Estimates, from a fitted model

In the case of Sc2TiSi2Ir5 (P4/mbm), the room-temperature ML-estimated lattice constant c is 3.113 Angstrom.